Within ML-r2SCAN+rVV10, amorphous WO<sub>3</sub>–HfO<sub>2</sub> (90 mol% WO<sub>3</sub>, 10 mol% HfO<sub>2</sub>) (remark: a learned potential made the glass) is found to have a density (d) of 5.57 g/cm³.

Within ML-r2SCAN+rVV10, amorphous HfO<sub>2</sub>–ZrO<sub>2</sub>–Ta<sub>2</sub>O<sub>5</sub> (72.3 mol% HfO<sub>2</sub>, 21.3 mol% ZrO<sub>2</sub>, 6.4 mol% Ta<sub>2</sub>O<sub>5</sub>) (remark: a learned potential made the glass) is found to have an energy of formation ΔE<sub>f</sub> of -3.63 eV/atom.

amorphous SiO<sub>2</sub>–Sc<sub>2</sub>O<sub>3</sub>–Ta<sub>2</sub>O<sub>5</sub> (71 mol% SiO<sub>2</sub>, 27.1 mol% Sc<sub>2</sub>O<sub>3</sub>, 1.9 mol% Ta<sub>2</sub>O<sub>5</sub>) was studied in an ML model of a learned potential, where its mass per unit volume equals 2.99 g/cm³.

Nb<sub>10</sub>Ga<sub>3</sub>C<sub>6</sub> (P-4, No. 81) was studied in ML-DFT (r2SCAN), where its enthalpy of formation equals -0.59 eV/atom.

Within ML-DFT (r2SCAN), La<sub>3</sub>NiGa<sub>10</sub> (Pmmm, No. 47) is found to have a plasma frequency of 3.32 eV.

P63/mmc Pm(0001) on F-43m VFeSb(100) was studied in ML-r2SCAN+rVV10 with HSE06 band edges (remark: this method failed a lab check; 4f levels left out), where its electron barrier height equals 0.60 eV.

Within ML-r2SCAN, quasi-harmonic to first order, Y<sub>2</sub>GaAl<sub>5</sub> (P2<sub>1</sub>, No. 4) is found to have a direction-averaged linear expansion coefficient α<sub>L</sub>(300 K) computed with the r2SCAN functional of 13.4 ×10⁻⁶ K⁻¹.

the In<sub>0.4375</sub>Al<sub>0.5625</sub>As<sub>0.75</sub>Sb<sub>0.25</sub>–InGaP (In content 68.75%) heterointerface, (110) orientation, at the in-plane lattice constant of GaAs was studied in ML-HSE06+SOC (remark: this method failed a lab check), where its valence band offset (first layer relative to the second layer) equals 0.71 eV.

Within ML-hybrid DFT (HSE06), Nb replacing Hf (NbHf) in Ca<sub>3</sub>HfZr<sub>2</sub>N<sub>6</sub> (C2/m, No. 12) (remark: further charges may be stable) is found to have an ε(0/+1) − E<sub>v</sub> of 1.43 eV.

Within ML-r2SCAN on a learned potential's paths, Cu interstitial migration in CuSn (P4/mmm, No. 123) (path: the easiest) is found to have a migration energy ΔE<sub>m</sub> of 0.17 eV.

Within ML-hybrid DFT (HSE06), Ca<sub>3</sub>Al<sub>4</sub> (Immm, No. 71) is found to have a predicted bandgap energy of 0.00 eV.

Within ML-r2SCAN+rVV10, NaAlF<sub>4</sub>(010) (Cmcm) on top of Ag<sub>2</sub>BaS<sub>2</sub>(10-11) (P-3m1) (remark: this method failed a lab check) is found to have a work of separation per unit area of 0.43 J/m².